compound  symmetry  system  method  remark  result
CaSnO$_{3}$/Ba$_{0.5}$Pb$_{0.5}$ZrO$_{3}$ on a (001) Sr$_{0.5}$Ca$_{0.5}$Zr$_{0.75}$Ti$_{0.25}$O$_{3}$ substrate  -  -  an ML model of a dielectric-dependent hybrid + SOC  this method failed a lab check  ΔE$_{v}$ (CaSnO$_{3}$ relative to Ba$_{0.5}$Pb$_{0.5}$ZrO$_{3}$) -1.39 eV
InAg$_{3}$S$_{2}$Cl$_{2}$  P$\bar{4}$m2  Ag-site vacancy  an ML model of the study of a defect (r2SCAN+rVV10, against HSE06's band edges)  further charges may be stable  defect formation energy at mid-gap under the most favorable growth conditions 0.43 eV
non-crystalline Ge$_{51}$Te$_{23}$Se$_{26}$  -  -  ML-r2SCAN+rVV10  a learned potential made the glass  modulus of elasticity in tension 30.7 GPa
CdSbAs  Pna21  Al on Sb's site  ML-HSE06  further charges may be stable  charge-state transition level (0/-1) referenced to the VBM 0.32 eV
La5Ag  P4/mmm  -  ML-r2SCAN  -  Drude plasma energy ħΩ_p 3.20 eV
amorphous Sc1O0.91N0.39 on SiGe  -  -  ML-r2SCAN with hybrid band edges  a learned potential made the glass; this method failed a lab check  conduction-edge offset (Sc$_{1}$O$_{0.91}$N$_{0.39}$ minus SiGe) 1.44 eV
Cr/ZnSe(001) stack  -  -  ML-r2SCAN  -  interfacial energy σ 1.85 J m-2
CaS(100) [Fm$\bar{3}$m] on a ZnSiAs$_{2}$(100) [I$\bar{4}$2d] substrate  -  -  ML-r2SCAN+rVV10  this method failed a lab check  interfacial work of separation 0.38 J m-2
MgYLa  Cmcm  -  ML-r2SCAN  -  predicted band gap 0.00 eV
crystalline WAlC$_{2}$ electrode on amorphous Al$_{2}$O$_{3}$, interfacial oxygen 4.5 nm⁻²  -  -  ML-r2SCAN  a learned potential made the glass; this method failed a lab check  gate electrode EWF 4.10 eV
amorphous Si70Te30 oxynitride with 42% N  -  -  ML-r2SCAN with HSE06's shift  a learned potential made the glass; this method failed a lab check  predicted Tauc-plot optical bandgap 3.26 eV
S$_{15}$H  P$\bar{1}$  -  ML-r2SCAN+rVV10  -  CBM effective mass 3.1 mₑ
non-crystalline Si$_{0.55}$Y$_{0.35}$Sc$_{0.1}$O$_{1.291}$N$_{0.323}$  -  -  ML-r2SCAN  a learned potential made the glass  ΔE$_{f}$ -2.91 eV/atom
Bi$_{3}$Co  Im$\bar{3}$  -  ML-r2SCAN  -  average linear thermal expansivity at T = 300 K 10.9 ppm/K
In$_{3}$GdO$_{6}$  R3  -  ML-r2SCAN  -  ε$_{∞}$ 4.34
non-crystalline 92TiO$_{2}$·8BaO  -  -  ML-r2SCAN+rVV10  a learned potential made the glass  energy of formation -3.33 eV/atom
Cd$_{14}$VMn$_{14}$Li$_{3}$O$_{32}$  P$\bar{4}$2m  -  ML-r2SCAN  -  shear modulus μ 33.8 GPa
non-crystalline Pb$_{39}$In$_{22}$Sb$_{13}$Se$_{26}$  -  -  ML-r2SCAN with HSE06's shift  a learned potential made the glass; this method failed a lab check  predicted Tauc-plot optical bandgap 0.61 eV
Sr dissolved in Cu at 750 K  -  -  ML-r2SCAN  -  free energy change per solute atom on segregation from the bulk to grain boundaries -1.94 eV
FeOCl  Pmn2$_{1}$  -  ML-HSE06  -  ε$_{∞}$ 4.32
non-crystalline 76.8SrO·13Al$_{2}$O$_{3}$·10.2SiO$_{2}$  -  -  an ML model of a learned potential  -  mass density ρ$_{m}$ 3.99 g/cm3
Fm-3m ZrN(100) on C2/c Nb2O5(111)  -  -  ML-r2SCAN+rVV10 with HSE06 band edges  this method failed a lab check  φ$_{Bn}$ 0.31 eV
non-crystalline Si$_{51}$S$_{49}$  -  -  ML-r2SCAN with HSE06's shift  a learned potential made the glass; this method failed a lab check  predicted Tauc-plot optical bandgap 2.13 eV
SnPtPd  F$\bar{4}$3m  neutral Pt-site vacancy, platinum-rich environment  ML-r2SCAN  -  formation energy 0.81 eV
amorphous Hf84Si10Ti6 oxide  -  -  ML-r2SCAN+rVV10  a learned potential made the glass  energy of formation -3.62 eV/atom
Al$_{2}$Fe$_{6}$La$_{3}$Hf  P3m1  -  ML-r2SCAN  -  shear modulus μ 34.6 GPa
amorphous Ta0.7Nd0.3O2.2 on GaN  -  -  ML-r2SCAN with hybrid band edges  a learned potential made the glass; this method failed a lab check; 4f levels left out  conduction-edge offset (Ta$_{0.7}$Nd$_{0.3}$O$_{2.2}$ minus GaN) 1.57 eV
Ti$_{2}$Pd/SiGe(110) stack  -  -  ML-r2SCAN with HSE06 band edges  this method failed a lab check  φ$_{Bn}$ 0.55 eV
Sc2V12As7  P-6  -  ML-r2SCAN  -  Drude plasma energy ħΩ_p 1.21 eV
PdTmSb$_{2}$(001)  I4/mmm  -  ML-r2SCAN  -  surface energy γ 0.81 J m-2
SnAu$_{2}$SrS$_{4}$  I222  -  ML-r2SCAN and r2SCAN+rVV10  -  ε$_{∞}$ 6.45
non-crystalline 93SiO$_{2}$·7HfO$_{2}$  -  -  ML-r2SCAN+rVV10  a learned potential made the glass  material density 2.59 g/cm3